Machine-learning estimates, not calculations

ML-predicted r2SCAN run on In2O3 (Ia-3), interstitial Sn in charge state 0, bixbyite finished: hopping barrier for long-range diffusion = 1.27 eV
surrogate r2SCAN run on 4H-SiC, +1 state of interstitial P finished: diffusion barrier = 1.58 eV
ML-predicted r2SCAN run on anatase TiO2, +1 state of Ru in interstitial configuration finished: diffusion barrier = 1.24 eV
surrogate r2SCAN run on bixbyite Sc2O3, vacancy-assisted Fe on Sc sites (with V_Sc), q = -3 finished: hopping barrier for long-range diffusion = 2.28 eV
estimated r2SCAN run on wurtzite BeO, +1 state of the interstitial Mo atom finished: hopping barrier for long-range diffusion = 2.04 eV
estimated HSE06 run on zinc-blende CdTe, Ru in interstitial configuration in charge state +2 finished: migration barrier = 1.01 eV
ML-r2SCAN run on SiGe, ordered as zinc blende (the real alloy is random), Ba interstitial carrying total charge +2 finished: activation energy for migration = 1.47 eV
ML-estimated r2SCAN run on TiN, interstitial He, rock-salt finished: activation energy for migration = 0.89 eV
ML-predicted HSE06 run on zinc-blende ZnSe, Ta in interstitial configuration in charge state +5 finished: kinetic barrier to long-range diffusion = 1.82 eV
ML-estimated HSE06 run on wurtzite GaN, +3 state of Pd(i) finished: migration barrier = 1.31 eV
estimated r2SCAN run on ZrO2 (P21/c), O-site I with an adjacent O vacancy, q = +1, monoclinic finished: energy barrier for diffusion (excluding formation) = 2.85 eV
ML-estimated r2SCAN run on β-Ga2O3, interstitial As in charge state +1 finished: long-range migration barrier = 0.6 eV
ML-estimated r2SCAN run on zinc-blende ZnS, N on S moving with a neighbouring V_S in charge state +3 finished: migration energy = 1.76 eV
ML-estimated r2SCAN run on Si (Fd-3m), substitutional Se on the Si sublattice diffusing with a Si vacancy [-1], diamond-cubic finished: migration barrier = 1.65 eV
estimated r2SCAN run on Y3Al5O12 (Ia-3d), Ru(i)(+2), garnet finished: activation energy for migration = 1.47 eV
ML-estimated HSE06 run on bulk 2H-MoS2, mobile interstitial Cu [+2] finished: long-range migration barrier = 0.67 eV
ML-predicted r2SCAN run on HfZrO4 (Pc), 0 state of Fe atom at an interstitial site, ordered ferroelectric finished: migration barrier = 1.54 eV
ML-estimated r2SCAN run on hexagonal La2O3, interstitial Au atom [+3] finished: energy barrier for diffusion (excluding formation) = 1.42 eV
ML-predicted r2SCAN run on LaAlO3, Br(i) carrying total charge -1, rhombohedral finished: migration enthalpy = 1.2 eV
surrogate HSE06 run on GeO2 (P42/mnm), In atom at an interstitial site in charge state +3, rutile finished: hopping barrier for long-range diffusion = 0.59 eV
surrogate HSE06 run on GaAs, interstitial C carrying total charge -1, zinc-blende finished: migration barrier = 0.97 eV
ML-r2SCAN run on GaP (F-43m), interstitial Ge atoms in charge state +4, zinc-blende finished: hopping barrier for long-range diffusion = 1.86 eV
ML-r2SCAN run on TaC, substitutional Si on the Ta sublattice diffusing with a Ta vacancy, rock-salt finished: migration enthalpy = 4.78 eV
ML-predicted r2SCAN run on C (Fd-3m), palladium migration by the vacancy mechanism, diamond-cubic, on C's site, paired with a vacancy of C, charge 0 finished: rate-limiting migration barrier = 8.56 eV
ML-r2SCAN run on WS2, Ga on interstitial sites with charge +1, bulk 2H finished: migration energy = 1.38 eV
ML-predicted r2SCAN run on SnO (P4/nmm), Pt interstitial with charge +2, tetragonal finished: long-range migration barrier = 1.14 eV
surrogate r2SCAN run on ZnTe, Zn-site As with an adjacent Zn vacancy [-2], zinc-blende finished: rate-limiting migration barrier = 1.68 eV
estimated HSE06 run on θ-Al2O3, Mn_Al–V_Al complex with charge -2 finished: migration energy = 2.7 eV
ML-predicted r2SCAN run on rhombohedral LiTaO3, mobile interstitial Fe [+1] finished: migration barrier = 0.99 eV
ML-estimated HSE06 run on HfO2 (P21/c), S_O-V_O pair [-2], monoclinic finished: migration barrier = 3.49 eV
ML-estimated r2SCAN run on Rh (Fm-3m), Au migration by the vacancy mechanism, fcc, on Rh's site, paired with a vacancy of Rh finished: activation energy for migration = 1.79 eV
ML-predicted HSE06 run on BAs (F-43m), Cr migration by the interstitial mechanism, zinc-blende, charge 0 finished: energy barrier for diffusion (excluding formation) = 1.45 eV